Estimates for ideal, clean interfaces

ML-predicted r²SCAN+rVV10 predicts that an YH2(111)/Mg(0001) junction has a work of separation of 1.15 J/m².
ML-predicted r²SCAN+rVV10 gives Pm-3m VTc(100) on I-43m Li3NbO4(100) (remark: this method failed a lab check: work of separation) a work of separation of 3.26 J/m².
ML-predicted r²SCAN+rVV10 predicts that a SrPd2(100)/RbAu(110) junction (remark: this method failed a lab check: work of separation) has a work of separation of 1.18 J/m².
ML-predicted r²SCAN+rVV10 predicts that Cmcm SrSn(111) on Fd-3m LaRu2(110) has a work of separation of 1.98 J/m².
ML-predicted r²SCAN+rVV10 predicts that Imma BaAg2(011) on Pm-3m TmAu(100) has a work of separation of 1.67 J/m².
ML-predicted r²SCAN+rVV10 gives a Zr(10-11)/Cu2SnTe3(010) junction a work of separation of 2.39 J/m².
ML-predicted r²SCAN+rVV10 predicts that a CaZn2As2(0001)/SrS(100) junction has a work of separation of 0.59 J/m².
ML-predicted r²SCAN+rVV10 gives a V2AlC(0001)/Ir4Si5(001) junction a work of separation of 4.58 J/m².
ML-predicted r²SCAN+rVV10 predicts that a HfTe2(0001)/Bi(01-12) junction has a work of separation of 0.3 J/m².
ML-predicted r²SCAN+rVV10 predicts that a Pd2B(110)/Co2MnGa(110) junction has a work of separation of 3.11 J/m².
ML-predicted r²SCAN+rVV10 gives a ZrAl3(101)/AlAs(110) junction (remark: this method failed a lab check: work of separation) a work of separation of 1.7 J/m².
ML-predicted r²SCAN+rVV10 predicts that a HfSe3(001)/GaP(110) junction has a work of separation of 0.37 J/m².
ML-predicted r²SCAN+rVV10 predicts that I41/amd WB(001) on P3121 IrGe4(0001) has a work of separation of 2.75 J/m².
ML-predicted r²SCAN+rVV10 predicts that a ScPt3(100)/TlCl(110) junction (remark: this method failed a lab check: work of separation) has a work of separation of 1.12 J/m².
ML-predicted r²SCAN+rVV10 predicts that a bcc W(110)/PbTi3O7(100) junction (remark: this method failed a lab check: work of separation) has a work of separation of 1.02 J/m².
ML-predicted r²SCAN+rVV10 gives a BaNbO3(110)/PtSn2(111) junction a work of separation of 0.9 J/m².
ML-predicted r²SCAN+rVV10 gives a WTe2(001)/NiSi(111) junction a work of separation of 1.11 J/m².
ML-predicted r²SCAN+rVV10 gives Ni(001) on Si-ended Mo5Si3(110) (remark: this method has passed no lab check, and failed one on pairs that react) a work of separation of 4.57 J/m².
ML-predicted r²SCAN+rVV10 gives a Mo(100)/Hf2Si(101) junction a work of separation of 4.77 J/m².
ML-predicted r²SCAN+rVV10 predicts that I41md NbAs(001) on C2/c LiTa3O8(110) (remark: this method failed a lab check: work of separation) has a work of separation of 1.66 J/m².
ML-predicted r²SCAN+rVV10 gives a Nb(110)/CoGa(110) junction a work of separation of 4.22 J/m².
ML-predicted r²SCAN+rVV10 gives a Ru(10-11)/BaHI(001) junction (remark: this method failed a lab check: work of separation) a work of separation of 0.9 J/m².
ML-predicted r²SCAN+rVV10 gives a Ni3B(011)/ZrMo2(110) junction a work of separation of 5.71 J/m².
ML-predicted r²SCAN+rVV10 gives P42/nmc Nb4O5(100) on R-3m Bi(01-12) a work of separation of 1.91 J/m².
ML-predicted r²SCAN+rVV10 predicts that a Nb3Pt(110)/Zn(10-10) junction has a work of separation of 3.55 J/m².
ML-predicted r²SCAN+rVV10 gives a CuAu(101)/AgAlTe2(110) junction (remark: this method failed a lab check: work of separation) a work of separation of 1.27 J/m².
ML-predicted r²SCAN+rVV10 predicts that a KDyS2(0001)/InN(0001)A junction has a work of separation of 0.55 J/m².
ML-predicted r²SCAN+rVV10 predicts that Cr(110) on TeO2(101) (remark: this method failed a lab check: a work of adhesion's change between two substrates) has a work of separation of 3.49 J/m².
ML-predicted r²SCAN+rVV10 predicts that an YB12(110)/HfIr3(110) junction has a work of separation of 5.27 J/m².
ML-predicted r²SCAN+rVV10 predicts that Fm-3m DyH2(111) on P63/mmc LiO(0001) (remark: this method failed a lab check: work of separation) has a work of separation of 5.42 J/m².
ML-predicted r²SCAN+rVV10 gives a SrSe(100)/ScAuSn(100) junction a work of separation of 1.19 J/m².
ML-predicted r²SCAN+rVV10 gives an Au(111)/SrRuO3(100) junction a work of separation of 1.57 J/m².